Approximate values: calculated results with some random noise added.

In the approximate HSE06 + SOC description of the interface of GaAs1−xPx (x = 0.125) with InxAl1−xP (x = 0.125), strained to Al0.375Ga0.625P (001), the ΔEc (In0.125Al0.875P relative to GaAs0.875P0.125) is about -0.64 eV.
Question: For the AlN/GaN(0001) interface, what is the ΔEv (AlN relative to GaN) in approximate r2SCAN? Answer: -0.8 eV.
If approximate HSE06 is used for a defect pair of a Nb dopant on a Hf site and an O vacancy in monoclinic HfO2, the resulting binding energy of the complex for neutral defects (positive if bound) is 0.4 eV.
The approximate r2SCAN+rVV10 with HSE06 band edges ΔEv (HfSeS relative to ZrSe2) for the ZrSe2/HfSeS vdW heterojunction (remark: this method failed a lab check: barrier for holes) is about -0.59 eV.
Approximate r2SCAN+rVV10 predicts the interfacial work of separation for LaPb3(110) on Sc2Se3(001) (remark: this method failed a lab check: work of separation) to be about 1.05 J/m².
Entry for β-MoTe2(001) on AuI(001) (remark: this method failed a lab check: work of separation): approximate r2SCAN+rVV10 interfacial work of separation = about 0.06 J/m².
Method: approximate r2SCAN; property: interfacial segregation energy relative to bulk Si0.75Ge0.25; structure: Li as an interstitial at the interface of Si on Si0.75Ge0.25(001) (1.66×10¹⁴ per cm²) (remark: the alloy is an ordered stand-in); value: 0.01 eV.
Applied to interstitial H at the Si0.75Ge0.25/Si(110) interface (1.19×10¹⁴ per cm²) (remark: the alloy is an ordered stand-in), approximate r2SCAN gives the interfacial segregation energy relative to bulk Si0.75Ge0.25 as about 0.0 eV.
